Lu$_{2}$MnO$_{5}$ (No. 62)
functional: ML-r2SCAN+U
electron mass (along c): 4.0 m_e

Sr5Ti3 (I4/mcm)
functional: ML-r²SCAN
predicted band gap with spin-orbit coupling: 0.01 eV

SrHPO$_{3}$·H$_{2}$O (No. 14), absolute temperature 300 K
functional: ML-r²SCAN
frequency below which heat is carried (50%): 47.5 cm-1

As$_{2}$BaSe$_{4}$ (No. 14)
functional: ML-r2SCAN+rVV10
distance to the next conduction band: 0.03 eV